Estimates, from a fitted model

Columns: ML-estimated formation enthalpy [eV/at.]; ML-estimated point of fusion [K]; ML-estimated shear modulus [gigapascals]; ML-estimated bulk modulus K [GPa]
Co₃GaSb₄ | -0.22 1200 60 110
Ag₇Cu₃ | 0.04 1200 34.2 110
Se₄Cl₂O₁₅ | -0.40 380 10.3 18
FeLi₄O₅ | -1.78 1000 43.7 67
ZrIn3 | -0.36 1500 52 79
RuSr | 0.12 1200 16.6 42
Zn₄Mg₁₃ | -0.07 810 22.9 42
AlCsH₈O₄F₄ | -1.88 500 11.5 19
O₇Ru₂Tm₂ | -2.52 2000 85 200
LaAl₀.₁₁Ni₄.₈₉ | -0.27 1600 60 140
Co2SiNi | -0.37 1500 77 230
Cu3GeO2(AsO4)2 | -1.30 1300 37.8 68
Re₀.₅₆Ru₀.₄₄ | -0.12 2700 192 340
BiS₀.₈₃Se₀.₁₇I | -0.39 810 12.3 24
W₂Bi₂SeO₁₀ | -1.72 1100 34.8 65
ZnI14 | -0.12 360 4.08 8